Rough figures, taken from calculations and perturbed at random.

As for substitutional In on Ge or Si sites at the Si0.5Ge0.5/Ge(001) interface (1.55×10¹⁴ per cm²) (remark: the alloy is an ordered stand-in), the solute partitioning energy from germanium into Si0.5Ge0.5 with approximate HSE06 comes out at about 0.2 eV.
Turning to YSF(10-10) covered by YPd3(100) (remark: this method failed a lab check: work of separation), the approximate r2SCAN+rVV10 work of separation W_sep amounts to 1.20 J/m².
For the Si1−xSnx (x = 0.09375)/Si1−xGex (x = 0.625) heterojunction (substrate: Si(001)), the CBO (Si0.375Ge0.625 relative to Si0.90625Sn0.09375) at the approximate HSE06 + spin-orbit coupling level of theory is 0.22 eV.
The entry for I-4 ZnAl2Te4(100) on Fm-3m CrN(100) records the approximate r2SCAN+rVV10 with HSE06 band edges VBO (ZnAl2Te4 relative to CrN) as about -0.1 eV.
Evaluating the VBO (β-Al1.5Ga0.5O3 relative to β-AlIn0.25Ga0.75O3) for the β-(AlxGa1−x)2O3 (x = 0.75)/β-AlInxGa1−xO3 (x = 0.25) heterojunction (substrate: β-AlGaO3(010)) (remark: this method failed a lab check: barrier for holes) with approximate dielectric-dependent hybrid + spin-orbit coupling gives about 0.0 eV.
In approximate HSE06, the metastable (0/-1) acceptor level below the conduction band associated with N on O's site next to N on O's site in HfSiO4 (I41/amd) is 3.94 eV.
Within approximate HSE06, the metastable (+1/0) donor level below the conduction band for the vacancy–Ga complex (V_Zn–Ga_Zn) in InGaZnO4 (P2/m, an ordered alloy) comes to about 2.5 eV.
At the approximate r2SCAN (VASP, relaxed) level, the segregation energy with respect to a bulk site for substitutional Ga on Si site 3 (2 Ti and 4 Si neighbors) in layer 2 of the a-Ti0.50Si0.50/Si interface (sample 14) is -1.3 eV.
Note on Mn3Ta on an a-ZrO2 substrate (remark: a learned potential made the glass): work per unit area to separate the interface without relaxation with approximate r2SCAN is about 3.0 J/m².
We report the approximate HSE06 E_bind (energy cost of separating the pair) for Fermi level at the conduction band minimum for the vacancy–Ti complex (V_O–Ti_Hf) in monoclinic HfO2 as 0.34 eV.
If approximate r2SCAN+rVV10 with HSE06 band edges is used for Ia-3d Y3Al5O12(110) on F-43m CdSe(110), the resulting CBO (Y3Al5O12 relative to CdSe) is 2.81 eV.
The (-2/-3) triple acceptor level above the valence band obtained with approximate r2SCAN for Be on B's site next to a vacancy of B in BN (F-43m) (remark: Be_B–v_B(-3) may not be converged; Be_B–v_B can rearrange into a lower defect) is about 2.51 eV.
Density functional theory with approximate r2SCAN+rVV10 puts the work of separation W_sep for AlAs(110) covered by rhombohedral CuAlO2(01-12) at 1.79 J/m².
If approximate r2SCAN+rVV10 with HSE06 band edges is used for MoSTe on InSe, the resulting CBO (MoSTe relative to InSe) is about 0.58 eV.
The approximate r2SCAN with HSE06 band edges Schottky barrier Φn for ZrNi3/AlN(10-10) (remark: this method failed its lab check) is 3.2 eV.
The approximate HSE06 value of the (0/-3) transition level below the conduction band for an In monovacancy in bixbyite In2O3 (Ia-3) is about 0.1 eV.
